Machine-learning estimates for possibly hypothetical materials (not simulated directly)

Formula, Space group, Method, Remark, Estimated minimum direct energy gap [eV]
triclinic BaSrTiS4, No. 2, ML-GW (G₀W₀@r2SCAN), -, 3.83
triclinic As4O10, No. 2, ML-r2SCAN+rVV10, -, 2.50
triclinic RbCuInP6O18, No. 2, ML-r2SCAN+U, -, 2.61
monoclinic RaAgTbGeS4, No. 5, ML-HSE06 hybrid DFT, 4f levels left out, 2.20
hexagonal Li3RuCl6, No. 193, ML-HSE06 hybrid DFT, -, 1.86
monoclinic Cu3HgI3, No. 12, ML-r2SCAN+rVV10, -, 1.63
tetragonal LiAlV4O8, No. 82, ML-HSE06 hybrid DFT, -, 2.56
monoclinic BaMoF7, No. 14, ML-r2SCAN+U, -, 1.67